Within ML-HSE06 with spin–orbit coupling, Al0.6875Ga0.3125As0.3125Sb0.6875/Al0.9375Ga0.0625Sb on InAs(001) (remark: this method failed a lab check) is found to have a conduction band step from the first layer to the second layer of 0.1 eV.
Within ML-HSE06 with spin–orbit coupling, the interface of Si0.75Ge0.25 with Si, pseudomorphic on Si0.3125Ge0.6875(001) (remark: this method failed a lab check) is found to have a conduction band step from the first layer to the second layer of -0.2 eV.
Within ML-HSE06 with spin–orbit coupling, the interface of GaAs0.75Sb0.25 with InP, pseudomorphic on GaAs(001) (remark: this method failed a lab check) is found to have a conduction band step from the first layer to the second layer of -0.2 eV.
Al0.875Ga0.125As0.375Sb0.625/Al0.3125Ga0.6875As0.125Sb0.875 on GaAs(001) was studied in ML-HSE06 with spin–orbit coupling (remark: this method failed a lab check), where its conduction band step from the first layer to the second layer equals 0.1 eV.